Neural-network predictions for possibly hypothetical materials (not simulated directly).

According to ML-r2SCAN+rVV10, amorphous TaO$_{0.814}$N$_{1.124}$ (remark: a learned potential made the glass) has a per-atom formation energy of -2.00 eV atom⁻¹. According to ML-HSE06 on a learned potential's paths, Cs vacancy (V$_\text{Cs}$) diffusion in CrMnCs$_{2}$Se$_{4}$ in Fddd (ion charge: 1, path: the easiest) has a migration energy barrier of 0.43 eV. According to ML-r²SCAN, Y$_{4}$Na$_{3}$C$_{3}$BrO$_{13}$ in P3m1 has an estimated band gap of 4.41 eV. At the ML-r²SCAN level, the Tc_Gd–Gd_Tc double antisite in Tc$_{2}$Gd$_{5}$O$_{12}$ in C2/m (charge: 0) shows an E$_{f}$ (close antisite pair) of 3.11 eV. According to ML-r2SCAN+rVV10, bilayer CaHBr (remark: this method failed a lab check) has a W$_{sep}$ of 0.278 J m-2. According to ML-r2SCAN+rVV10, VBaOF$_{5}$ in R32 (remark: without LO-TO splitting) has an ω$_{max}$(Γ) of 977 cm^-1. According to ML-r²SCAN, GaMn$_{6}$C in R$\bar{3}$ has a shear modulus of elasticity of 67 GPa. According to an ML model of a dielectric-dependent hybrid + spin-orbit coupling, a PbZrO$_{3}$/Ba$_{0.5}$Sr$_{0.5}$Zr$_{0.25}$Sn$_{0.75}$O$_{3}$ heterostructure on a (001) PbZr$_{0.5}$Ti$_{0.5}$O$_{3}$ substrate (remark: this method failed a lab check) has a conduction band offset E$_{c}$(second layer) − E$_{c}$(first layer) of 0.28 eV. According to ML-r2SCAN+rVV10, Au$_{2}$GaNa$_{3}$Cl$_{12}$ in R$\bar{3}$m has an average electron effective mass of 2.59 m_e. At the ML-r2SCAN with HSE06 band edges level, CdTe(001) covered by Hf$_{5}$Si$_{3}$ (remark: this method failed a lab check) shows an electron Schottky barrier of 0.41 eV. According to ML-r²SCAN, HfPbSr$_{2}$S$_{6}$ in C2/m has a valence-band hole effective mass of 0.90 m_e. According to ML-r²SCAN, a dilute Y dopant in hafnium in P6/mmm has a solution energy relative to the elemental solute of 0.57 eV. At the ML-r²SCAN level, NdCuS2 in R-3m shows an electronic contribution to the dielectric constant of 6.13. According to ML-r²SCAN, amorphous SiO2/HfO2 with an oxide layer of 75% Bi and 25% Sn (remark: a learned potential made the glass; this method failed a lab check; the HfO2 is largely crystalline) has a V$_{t}$ shift of -0.538 V. At the ML-r²SCAN level, PdNa$_{2}$H$_{2}$F$_{8}$ in C2/m shows a valence-band hole effective mass of 10.4 m_e. According to ML-r²SCAN, Ba3MgTa2O9 in P-3m1 (temperature: 300) has a r2SCAN-BTE orientationally averaged lattice thermal conductivity at 300 K in the isotopically pure limit of 6.4 W/(m K). At the ML-r²SCAN level, Ru$_{2}$GaInCr$_{2}$Tm$_{2}$ in P1 shows a plasma energy of 1.87 eV. According to ML-r2SCAN+rVV10 with HSE06 band edges, P4/mmm TiAlN2(001) [rock salt (100)] on I-42m Cu2ZnGeSe4(001) (remark: this method failed a lab check) has an electron Schottky barrier of 0.22 eV. At the ML-r2SCAN+rVV10 level, the (111) surface of LaO2Al2 in P4/nmm shows a specific surface energy of 1.05 J m-2. At the ML-r2SCAN+rVV10 level, amorphous Sn44Zn33Ga23 oxide (remark: a learned potential made the glass) shows a per-atom formation energy of -1.76 eV atom⁻¹. At the ML-r2SCAN+rVV10 level, amorphous Si$_{0.52}$Y$_{0.31}$Ca$_{0.17}$O$_{0.702}$N$_{0.648}$ (remark: a learned potential made the glass) shows a Young modulus of 120 GPa. According to ML-HSE06, TiIn$_{3}$MgKSi$_{2}$O$_{12}$ in C2 has an estimated band gap of 4.51 eV. According to ML-r2SCAN+U and HSE06, Ge$_{4}$B$_{2}$Se$_{6}$O$_{25}$ in P$\bar{3}$ has a low-frequency dielectric constant of 7.2. At the ML-r²SCAN level, a pair of Ga_Rh and Rh_Ga antisite defects in ThNiRhGa2 intermetallic in P4/nmm, #129 (charge: 0) shows an E$_{f}$ (close antisite pair) of 0.96 eV. At the ML-r²SCAN level, Cu$_{2}$Ba$_{3}$Si$_{4}$ in C2/m shows a B$_{0}$ of 55 GPa. At the ML-r2SCAN+rVV10 with HSE06 band edges level, R-3m Sb2Te3(0001) on Cmcm SnSe(010) shows a valence band offset E$_{v}$(film) − E$_{v}$(substrate) of -0.29 eV. According to ML-r2SCAN+rVV10 with HSE06 band edges, a substitutional Pt impurity at the Cu site in CuKS in Pnma (remark: further charges may be stable) has a transition level ε(+1/0) measured from the VBM of 0.67 eV. At the ML-r2SCAN+rVV10 level, the (112) surface of RbBa2GeO4F in I4/mcm shows an ionization potential (IP) of 3.80 eV. According to ML-r2SCAN with HSE06's shift, amorphous Al$_{0.46}$Hf$_{0.33}$Zr$_{0.21}$O$_{0.922}$N$_{0.565}$ (remark: a learned potential made the glass; this method failed a lab check) has an estimated Tauc optical gap of 3.68 eV. According to ML-r2SCAN+rVV10, amorphous Ge$_{16}$Te$_{43}$Se$_{41}$ (remark: a learned potential made the glass) has a material density of 4.90 g/cm^3. At the ML-HSE06 level, Ra$_{5}$P$_{3}$O$_{12}$Br in P6$_{3}$/m shows an estimated band gap of 6.10 eV. According to ML-r2SCAN with HSE06 band edges, a S vacancy in GaAlS$_{2}$ in I$\bar{4}$2d (remark: further charges may be stable) has a transition level ε(0/−1) measured from the VBM of 1.94 eV.